Machine-learning estimates, not calculations

[ML-r²SCAN+rVV10] I4/mcm TiSb2(112) on R-3m Cs2O(0001) (remark: this method failed a lab check: work of separation): work of separation = 0.5 J/m²
[ML-r²SCAN+rVV10] LaPd₃(100) (Pm3̄m) grown on NbSb₂(201̄) (C2/m): work of separation = 2.5 J/m²
[ML-r²SCAN+rVV10] P-3m1 Ho2O2Se(0001) on P-3m1 La2O3(0001): work of separation = 2.2 J/m²
[ML-r²SCAN+rVV10] Mo₂GaC(0001) (P6₃/mmc) grown on Ni₂In₃(0001) (P3̄m1): work of separation = 3.1 J/m²
[ML-r²SCAN+rVV10] Pt3Sn(111) on AlN(10−10) (wurtzite structure) (remark: this method failed its lab check): work of separation = 2.5 J/m²
[ML-r²SCAN+rVV10] Cu₂GeTe₃(010) (Imm2) grown on Mo(110) (Im3̄m): work of separation = 2.4 J/m²
[ML-r²SCAN+rVV10] CeO₂(111) (Fm3̄m) grown on Ga₃PO₇(112̄0) (R3m): work of separation = 1.4 J/m²
[ML-r²SCAN+rVV10] Cmcm Y3Ge4(001) on Fm-3m Na2Te(110) (remark: this method failed a lab check: work of separation): work of separation = 0.9 J/m²